Neural-network predictions for possibly hypothetical materials (not simulated directly).

ML-r2SCAN meta-GGA predicts that FMg2O4V (space group C2/c, monoclinic) has a hole effective mass of 5.5 m₀.